Sr5Ba6O18 in C2/m was studied in ML-r2SCAN, where its bulk modulus equals 81 GPa. hexagonal CaAgAs (10-11) in P6_3/mmc, #194 (from the bulk band edges) was studied in ML-HSE06, where its ionization energy equals 2.63 eV. The (10-10) surface of PdHg in P63/mmc was studied in an ML model of the study of adsorption in HSE06+D4 (starting from r2SCAN's structures), where its adsorption energy of S by HSE06+D4 equals -0.33 eV. Within ML-r2SCAN+rVV10, a-Al0.7B0.17Sr0.13O1.435 (remark: a learned potential made the glass) is found to have a density of 3.12 g/cm³. Ni2B on top of c-BN (110) was studied in ML-r2SCAN with HSE06 band edges (remark: this method failed a lab check), where its electron barrier equals 2.80 eV. Within ML-r2SCAN+rVV10, a-Nb0.69Ta0.31O2.5 (remark: a learned potential made the glass) is found to have a formation energy of -2.89 eV/atom. the Pb3W/amorphous SiO2 interface was studied in ML-r2SCAN (remark: a learned potential made the glass), where its unrelaxed work of separation equals 0.07 J/m². rhombohedral BaSrS2 in R-3m, #166 was studied in ML-r2SCAN and r2SCAN+rVV10, where its static permittivity equals 11.4. LiYAlVN4 in I-4 was studied in ML-r2SCAN, where its estimated band gap equals 2.37 eV. Within ML-r2SCAN+rVV10 with HSE06 band edges, TiN (001) in contact with X1 oxyorthosilicate-type La2SiO5 (−101) is found to have an electron barrier of 1.77 eV. Within ML-r2SCAN, tetragonal Nb4MoO3 in I4mm, #107 is found to have an estimated band gap of 0.00 eV. Within ML-r2SCAN, the V3Al/amorphous Al2O3 interface (remark: a learned potential made the glass; this method failed a lab check) is found to have an effective work function of 3.83 eV. The O_Sb defect in triclinic Cs7KBaSb8 in P-1, #2 was studied in ML-r2SCAN+rVV10 with HSE06 band edges (remark: further charges may be stable), where its transition level above valence band (+1/0) equals 0.50 eV. Within ML-HSEsol, CdBGeAs3 in Cc is found to have an electronic permittivity of 12.6. Within ML-r2SCAN+rVV10 with HSE06 band edges, Bi(0001) on MgTiO3(0001) (ilmenite structure) is found to have an electron barrier of 2.55 eV. Within ML-r2SCAN, Ac3LaY8Mg4N4 in P4/m is found to have an energy of formation of -0.72 eV/atom. Within ML-r2SCAN+rVV10, Rh (001) in contact with Ru-terminated caesium chloride-type RuSi (111) (remark: this method failed a lab check) is found to have a work of separation of 4.62 J/m². monoclinic Y2VGaO7 in C2/m, #12 was studied in ML-r2SCAN, where its mean electron mass equals 5.9 m_e. Within ML-r2SCAN+rVV10 with HSE06 band edges, single-layer MoTe2 contacted by Al (111) (remark: this method failed a lab check) is found to have an electron barrier of 0.45 eV. cubic Pd2AlSi3 (111) in Pn-3m, #224 was studied in an ML model of the study of adsorption in HSE06 (starting from r2SCAN's structures), where its adsorption energy of CO by HSE06 equals -0.51 eV. Within ML-r2SCAN+rVV10, amorphous Sb21Ge12Se67 (remark: a learned potential made the glass) is found to have a Young's modulus of 16.8 GPa. Within ML-r2SCAN+rVV10, MgBe7Si4As8Se4 in Cmcm (temperature: 300) is found to have a mean lattice thermal conductivity with one isotope of each element at 300 K by the Boltzmann equation in r2SCAN of 29.1 W/(m K). tetragonal CaLa2Ag2 (210) in P4/mbm, #127 was studied in an ML model of the study of adsorption in HSE06+D4 (starting from r2SCAN's structures), where its adsorption energy of H by HSE06+D4 equals -1.03 eV. orthorhombic ThSb3 in Cmcm, #63 was studied in ML-r2SCAN+rVV10, where its estimated band gap equals 0.00 eV.